Estimated by a model fitted to DFT

## m-HfO2, Sc-N pair (Sc_Hf–N_i)
ML-predicted HSE results
complex binding energy ((Sc_Hf–N_i)⁺ formed from Sc_Hf⁻ + N_i²⁺, > 0 is attractive): 0.93 eV

## wurtzite AlN, migration of the Cl_N–V_N pair, charge state +3
ML-estimated r²SCAN results
migration barrier: 4.52 eV

## beta-Si3N4, Mn-Ti pair (Mn_Si–Ti_Si)
ML-HSE results
remark: shallow levels aren't counted
(2−/−) charge transition level above the VBM: 3.26 eV

## rutile SnO2 in P42/mnm, Ba on Sn's site next to a vacancy of Sn
estimated HSE results
remark: shallow levels aren't counted
(2−/−) charge transition level above the VBM: 1.8 eV

## α-Al2O3 in R-3c, F on O's site next to interstitial Fe
surrogate HSE results
remark: shallow levels aren't counted
(3+/4+) charge transition level above the VBM: 1.14 eV

## wurtzite GaN in P63mc, No. 186, Ca-Y pair (Ca_Ga–Y_Ga)
ML-predicted HSE results
complex binding energy (EF at the VBM, > 0 is attractive): 0.07 eV

## α-quartz GeO2 in P3121, Sc on Ge's site next to interstitial Na
estimated HSE results
complex binding energy (neutral defects, > 0 is attractive): 4.88 eV

## diamond cubic Si in Fd-3m, interstitial H next to interstitial Li
ML-estimated HSE results
remark: shallow levels aren't counted
(0/2+) charge transition level above the VBM: 0.09 eV

## hexagonal La2O3 in P-3m1, No. 164, Ag-Si pair (Ag_La–Si_La)
ML-estimated HSE results
complex binding energy (EF at midgap, > 0 is attractive): 0.57 eV

## BN in P63/mmc, Cu migration by the interstitial mechanism, hexagonal, charge +2
surrogate HSE results
migration barrier: 0.27 eV

## wurtzite ZnO, interstitial Te (Te_i) diffusion, charge state +2
surrogate r²SCAN results
migration barrier: 0.8 eV

## diamond-cubic Ge, Cl-N pair (Cl_Ge–N_Ge)
estimated HSE results
remark: shallow levels aren't counted
(+/2+) charge transition level above the VBM: 0.44 eV